These calculated values have been blurred a little, so none is exact

approximate HSE06 run on monoclinic HZO (space group Pc, no. 7), N–Ti defect pair (N_O–Ti_Hf), compositionally ordered alloy finished: E(2−/3−) - E_VBM = 5.77 eV
approximate HSE06 run on α-alumina (space group R-3c, no. 167), C–C defect pair (C_Al–C_Al) finished: E(4+/3+) - E_VBM = -0.12 eV
approximate HSE06 run on monoclinic zirconia, vacancy–H defect pair (V_O–H_i) (remark: the atom fills the vacancy) finished: E(0/−) - E_VBM = 4.96 eV
approximate HSE06 run on bixbyite indium oxide (space group Ia-3, no. 206), Mg–Si defect pair (Mg_In–Si_In) finished: E(+/0) - E_VBM = 1.05 eV
approximate HSE06 run on monoclinic hafnium oxide, Al–Cu defect pair (Al_Hf–Cu_i) finished: E(2+/+) - E_VBM = 0.74 eV
approximate HSE06 run on beta-gallium oxide, Hf–vacancy defect pair (Hf_Ga–V_Ga) (remark: Hf_Ga–v_Ga can rearrange into a lower defect) finished: E(0/2−) - E_VBM = 1.94 eV
approximate HSE06 run on gallium nitride, Mg–Mn defect pair (Mg_Ga–Mn_Ga) finished: E(+/0) - E_VBM = 0.81 eV
approximate HSE06 run on 4H-silicon carbide, Al atom occupying a Si lattice site (Al_Si) finished: E(0/−) - E_VBM = 0.31 eV